Values estimated by a neural network.

ML-DFT-HSE06 gives Ho on Ca's site in CaGeO3 in Pnma (remark: further charges may be stable; 4f levels left out) a transition level above valence band (+1/0) of 3.92 eV.

an ML model of a dielectric-dependent hybrid with spin–orbit coupling predicts that Sr0.5Ca0.5HfO3/PbSn0.75Ti0.25O3 on KTaO3(001) (remark: this method failed a lab check) has a hole barrier from the first layer into the second of -1.09 eV.

ML-DFT-r2SCAN predicts that Mg2SnTeO6 in P21/c has a static permittivity of 19.2.

ML-r²SCAN+rVV10 predicts that the (001) Cs₂Cu₃Ag₃O₄ surface in No. 2 has an ionization potential of 3.07 eV.